Values estimated by a neural network for known or invented materials

Crystal, Space group, System, Functional, Remark, Result
KSiO₃, "P3̄1m, #162", V_Si defect, ML-HSE06, further charges may be stable, ε(+/0) − Ev 1.17 eV
a-In₂₅.₂Sn₈.₇Mg₅.₅O₆₀.₆, -, -, ML-r2SCAN, a learned potential made the glass, static relative permittivity εr 15.3
YFe3O6, C2/m, "(131) surface, from the bulk band edges", ML-r2SCAN+U, -, IP 6.06 eV
LiAlTeSe, P63/mmc, -, ML-r2SCAN+rVV10, -, rigidity modulus 17.4 GPa